Rough figures, taken from calculations and perturbed at random

## rhombohedral perovskite LaAlO3, nearest-neighbor pair of a vacant lanthanum site and calcium at a lanthanum site
approximate HSE06 results
remark: the host may rearrange around Ca_La–v_La(0); Ca_La–v_La(-4) may not be converged
(0/-4) level measured from the valence band maximum: 1.13 eV